Output of a DFT surrogate for materials that may not exist (not calculations):

With ML-r2SCAN, we obtain for Sb dissolved in W at 900 K a free energy of segregation to grain boundaries of -1.8 eV. With ML-r2SCAN+rVV10, we obtain for Ti0.28Te0.3Se0.1S0.32 glass (remark: a learned potential made the glass) a density of 4.4 g/cm³.